Source of all values: a machine-learned model estimating the named method's output, not calculations or measurements. Some random noise has been added.

Result for substitutional nitrogen at the plane of contact between zirconium monogermanide (FeB type) and silicon(001) (remark: an idealized interface), estimated r2SCAN level, segregation energy (final minus initial energy as the dopant leaves the semiconductor interior for the best interface site): -2.5 eV.
Note on the indium(101)/yttrium orthoaluminate (100) interface with 11.4 atoms of hydrogen per square nanometre (remark: not checked against measurements): work of separation with estimated r2SCAN is 0.0 J/m2.
The estimated r2SCAN prediction for the interfacial work of separation of a layer of rhodium(111) on a substrate of tungsten trioxide (010) with sulfur at 11.7 atoms per nm² sandwiched between them (remark: not checked against measurements) is 0.1 J/m2.
For a layer of silver(111) on a substrate of tantalum(V) nitride (110) with oxygen at 8.9 atoms per nm² sandwiched between them (remark: this method failed its lab check), the film-substrate work of separation (including relaxation, with the impurity remaining on the surface where it is more stable) expected from estimated r2SCAN+rVV10 is 1.7 J/m2.
At the estimated HSE06 level, the binding energy (separated minus paired, all defects neutral) for one ruthenium atom adsorbed on the sheet adjacent to an extra sulfur atom on the monolayer in 1L tungsten diselenide is 2.71 eV.
For the indium-niobium pair (In_{Ge}–Nb_{Si}) in zinc-blende SiGe (alloy in an ordered configuration), the estimated HSE06 association energy (energy released on pairing) for neutral defects is 0.9 eV.
[estimated HSE06] The interstitial trapping energy (energy before capture minus energy after, neutral charge states throughout) for an interstitial platinum atom trapped by a dopant-vacancy complex of composition BV in diamond-cubic Ge (Fd-3m) is 4.2 eV.
For the binding energy (positive if they attract) (between neutral defects) of the Be_Si-C_Si complex in beta-trisilicon tetranitride, estimated HSE06 yields 1.0 eV.
Note that the estimated HSE06 Eb (positive if bound) for neutral defects for a nearest-neighbor O_{F}–Te_{F} pair in cubic CaF2 is about 1.5 eV.
